Estimated by a model fitted to DFT

Calculations on LaTe(100) deposited on Ag₃Sn(100) with estimated r2SCAN+rVV10 yield a work of separation of 1.1 J/m².

Calculations on CaNb₂O₆(010) deposited on LuNbO₄(010) with estimated r2SCAN+rVV10 yield a work of separation of 1.9 J/m².

With estimated r2SCAN+rVV10, we obtain for I41/amd NbBO4(100) on I-42m Cu2ZnGeSe4(101) a work of separation of 0.4 J/m².

With estimated r2SCAN+rVV10, we obtain for Ir(111)/TaB(111) (remark: this method has passed no lab check, and failed one on pairs that react) a work of separation of 5.2 J/m².